Estimated by a model fitted to DFT

ML-predicted r2SCAN+rVV10 gives cubic Xe(111) deposited on cubic MnO(100) an ideal work of separation of 0.3 J/m2.
ML-predicted r2SCAN+rVV10 predicts that cubic Ir3Ge7(110) deposited on monoclinic CoGe(100) has an ideal work of separation of 2.52 J/m2.